1. monolayer BiOCl on Sb(01-12): ML-r²SCAN+rVV10 with HSE06 band edges (remark: this method failed a lab check) electron barrier -0.2 eV
2. NbTa3K4O12 (C2/c): ML-hybrid DFT (HSE06) estimated band gap 3.8 eV
3. interface of InGaP (56.25% In) with MgSeTe (25% Te), (001) orientation, at the in-plane lattice constant of GaAs: ML-HSE06+SOC (remark: this method failed a lab check) hole barrier from the first layer into the second 0.5 eV
4. AlVSi30Ge32 (P-43m): ML-DFT (r2SCAN) electronic permittivity by r2SCAN 15
5. scandium(III) selenide (R-3), vacancy on the Se sublattice (VSe): ML-r²SCAN with HSE06 band edges (remark: further charges may be stable) transition level above valence band (0/-1) 1.9 eV
6. interface of PbSnO3 with SrHf0.75Ti0.25O3, (001) orientation, at the in-plane lattice constant of PbSn0.5Ti0.5O3: an ML model of a dielectric-dependent hybrid+SOC (remark: this method failed a lab check) hole barrier from the first layer into the second 0.8 eV
7. β-In0.25Ga1.75O3/β-AlIn0.25Ga0.75O3 on β-Al0.25In0.25Ga1.5O3(010): an ML model of a dielectric-dependent hybrid+SOC (remark: this method failed a lab check) hole barrier from the first layer into the second 0.0 eV
8. interface of BiGaO3 with SrSnO3, (001) orientation, at the in-plane lattice constant of KNbO3: an ML model of a dielectric-dependent hybrid+SOC (remark: this method failed a lab check) hole barrier from the first layer into the second 1.6 eV
9. Ga4ZnBePtIr5 (010) surface (Imm2): ML-RPBE adsorption energy of H by RPBE -0.6 eV
10. Ba0.5Pb0.5SnO3/SrHf0.25Ge0.75O3 on SrTiO3(001): an ML model of a dielectric-dependent hybrid+SOC (remark: this method failed a lab check) hole barrier from the first layer into the second 0.3 eV
11. a-Al0.8Sc0.2O1.29N0.14/GaN stack: ML-r²SCAN with hybrid band edges (remark: a learned potential made the glass; this method failed a lab check) electron barrier 2.3 eV
12. AuTl (P2_13): ML-DFT (r2SCAN) estimated band gap 0.0 eV
13. GdFe3Ga4O12 (R32): ML-hybrid DFT (HSE06) electronic permittivity 4.6
14. Cu3Pd2Sr (11-22) surface (P6/mmm): ML-DFT (r2SCAN) work function 3.6 eV
15. Fe7AlSc7Ba2Se24 (P-1): ML-DFT (r2SCAN) formation energy -1.3 eV per atom
16. a-(In2O3)0.339(Al2O3)0.274(BaO)0.29(SiO2)0.097: ML-DFT (r2SCAN) (remark: a learned potential made the glass) static dielectric constant 12
17. a-Si0.51Sr0.31B0.18O0.51N0.73: ML-r²SCAN with HSE06's shift (remark: a learned potential made the glass; this method failed a lab check) estimated Tauc gap 4.5 eV
18. ordered Hg0.75Cd0.25Se (P6_3/mmc): ML-r²SCAN, quasi-harmonic to first order mean linear thermal expansion at 300 K by r2SCAN 6 10⁻⁶/K
19. Al9Ti10Ta5Sc6 (Cmmm): ML-DFT (r2SCAN) bulk modulus 109 GPa
20. interface of LaGa0.75Sc0.25O3 with Ba0.5Pb0.5Hf0.25Ti0.75O3, (001) orientation, at the in-plane lattice constant of LSAT: an ML model of a dielectric-dependent hybrid+SOC (remark: this method failed a lab check) electron barrier from the first layer into the second -3.1 eV
21. amorphous Ti89Bi8Hf3 oxide: ML-r²SCAN+rVV10 (remark: a learned potential made the glass) density 4.6 g/cm³
22. WGa5AlN8 (P3m1): ML-DFT (r2SCAN) mean electron effective mass 0.8 electron masses
23. ErPaO4 (P4/mmm): ML-DFT (r2SCAN) shear modulus 95 GPa
24. I4/m XeIF7(001) on P42/mnm V8N(210), fit 4: ML-r²SCAN+rVV10 (remark: this method failed a lab check) work of separation 5.7 J/m²
25. TiAlC (Cmcm), (170) surface: ML-r²SCAN+D4 work function 4.0 eV
26. Y-doped Ta at 400 K: ML-DFT (r2SCAN) free energy of segregation to grain boundaries -1.0 eV
27. Cs4Cu3F10 (C2/m), F migration by the interstitial mechanism, charge: 1, path: the easiest: ML-HSE06 on a learned potential's paths migration barrier 0.5 eV
28. Pt9Pd3Se2 (P-4m2): ML-hybrid DFT (HSE06) estimated band gap 0.0 eV
29. nickel oxide (10-10) surface (P6_3mc), from the bulk band edges: ML-DFT (r2SCAN) ionization potential 5.5 eV
30. Rb2BeH4 (Pnma): ML-DFT (r2SCAN) hole mass 4 m_e
31. Cs6La4SeF16 (C2/c), (100) surface, from the bulk band edges: ML-r²SCAN+U ionization potential 3.9 eV
32. HfMg gate on a-Al2O3: ML-DFT (r2SCAN) (remark: a learned potential made the glass) unrelaxed work of separation 2.0 J/m²